# Properties predicted by machine learning (not calculations)

* cesium bromodichloride (space group R-3m): ML-r²SCAN with spin–orbit coupling CB spin-splitting coefficient α 0.0000 eV Å
* C10H8CdS6Se2 (space group P2_1/c): ML-r²SCAN with spin–orbit coupling CB spin-splitting coefficient α 0.0000 eV Å
* BiMg2TaO6 (space group R3): ML-r²SCAN with spin–orbit coupling CB spin-splitting coefficient α 0.4541 eV Å
* KAuSeBr2 (space group P2_1): ML-r²SCAN with spin–orbit coupling CB spin-splitting coefficient α 0.1819 eV Å
* CaYF5 (space group P4/mmm): ML-r²SCAN with spin–orbit coupling CB spin-splitting coefficient α 0.0000 eV Å
* C12H10CoN2O6 (space group C2/c): ML-r²SCAN with spin–orbit coupling CB spin-splitting coefficient α 0.0000 eV Å
* In2SnO4 (space group Pbca): ML-r²SCAN with spin–orbit coupling CB spin-splitting coefficient α 0.0000 eV Å
* RbSb(AsO4)2 (space group P-3): ML-r²SCAN with spin–orbit coupling CB spin-splitting coefficient α 0.0000 eV Å
* NpBr2Cl3 (space group Imm2): ML-r²SCAN with spin–orbit coupling CB spin-splitting coefficient α 0.1196 eV Å
* Rb2Cu2ZrS4 (space group P-1): ML-r²SCAN with spin–orbit coupling CB spin-splitting coefficient α 0.0000 eV Å
* SrLaAgTe3 (space group Pnma): ML-r²SCAN with spin–orbit coupling CB spin-splitting coefficient α 0.0000 eV Å
* He2CaZrF6 (space group R-3c): ML-r²SCAN with spin–orbit coupling CB spin-splitting coefficient α 0.0000 eV Å
* Rb3PtBr6 (space group R-3): ML-r²SCAN with spin–orbit coupling CB spin-splitting coefficient α 0.0000 eV Å
* NaBi3S5 (space group C2/m): ML-r²SCAN with spin–orbit coupling CB spin-splitting coefficient α 0.0000 eV Å
* Y2Ag2SeI2O6 (space group R-3m): ML-r²SCAN with spin–orbit coupling CB spin-splitting coefficient α 0.0000 eV Å
* Na2ThS3 (space group C2/m): ML-r²SCAN with spin–orbit coupling CB spin-splitting coefficient α 0.0000 eV Å
* CsYAs2S7 (space group C2): ML-r²SCAN with spin–orbit coupling CB spin-splitting coefficient α 0.1121 eV Å
* CaSbF5 (space group Pbcm): ML-r²SCAN with spin–orbit coupling CB spin-splitting coefficient α 0.0000 eV Å
* C14H16CdN10O8 (space group P-1): ML-r²SCAN with spin–orbit coupling CB spin-splitting coefficient α 0.0000 eV Å
* CsRb5Li6Cd4Cl20 (space group P-1): ML-r²SCAN with spin–orbit coupling CB spin-splitting coefficient α 0.0000 eV Å
* SrZr4N6 (space group Cmcm): ML-r²SCAN with spin–orbit coupling CB spin-splitting coefficient α 0.0000 eV Å
* KBiSnS3 (space group P2_1/m): ML-r²SCAN with spin–orbit coupling CB spin-splitting coefficient α 0.0000 eV Å
* K2GaP3O10 (space group P2_1/c): ML-r²SCAN with spin–orbit coupling CB spin-splitting coefficient α 0.0000 eV Å
* C14H13BClBr2N3O (space group P-1): ML-r²SCAN with spin–orbit coupling CB spin-splitting coefficient α 0.0000 eV Å